Machine-learning estimates, not calculations

zinc blende gallium arsenide, sulfur–titanium complex (SAs–TiGa); ML-estimated HSE06; E_b (positive if bound) for n-type limit, E_F = E_c 0.3 eV